Surrogate-model predictions

film of R3̄m TlBiS₂(101̄4) on Fm3̄m CsF(110) by estimated r²SCAN+rVV10 => work of separation per unit area 0.4 J/m²
Fm-3m LiBr(100) on Pnma LaRhO3(100) by estimated r²SCAN+rVV10 => work of separation per unit area 0.8 J/m²
film of Fd3̄m Ti₂C(100) on I4̄2d ZnSnAs₂(100) by estimated r²SCAN+rVV10 (remark: this method failed a lab check: work of separation) => work of separation per unit area 2.3 J/m²
film of P4₁32 Ta₃Al₂C(110) on Cmcm ScGe(010) by estimated r²SCAN+rVV10 => work of separation per unit area 2.7 J/m²
film of Pmmn Cu₃Sn(021) on P3̄m1 ZrS₂(0001) by estimated r²SCAN+rVV10 (remark: this method failed a lab check: work of separation) => work of separation per unit area 0.6 J/m²
Pm-3n Mo3Ge(111) on P63/mmc Os(0001) by estimated r²SCAN+rVV10 => work of separation per unit area 5.2 J/m²
P-62m Pd2Si(0001) on I-42d CuGaSe2(101) by estimated r²SCAN+rVV10 (remark: this method failed a lab check: work of separation) => work of separation per unit area 1.3 J/m²
film of P6₂22 TaGe₂(101̄1) on Fm3̄m LaH₂(111) by estimated r²SCAN+rVV10 => work of separation per unit area 2.2 J/m²